# Properties predicted by machine learning for materials that may not exist

Crystal	Symmetry	Functional	Bulk modulus B [GPa]
CaAlSn	P6₃/mmc, hexagonal	ML-r²SCAN	43
La2Au3Al6	P-62m	ML-r²SCAN	90
LaSc₂Ag₂	P4/mbm, tetragonal	ML-r²SCAN	63
MnCo₇Ag₂Pd₃Au₅	P3m1, trigonal	ML-r²SCAN	152